Properties predicted by machine learning for possibly hypothetical materials

[ML-r²SCAN] NiTiGe4 (space group P4/mmm): predicted E_gap = 0.00 eV
[ML-HSE06 with spin–orbit coupling] Si0.375Ge0.625/Ge0.9375Sn0.0625 on Si0.75Ge0.25(001) (remark: this method failed a lab check): barrier height for holes going from the first layer to the second layer = -0.54 eV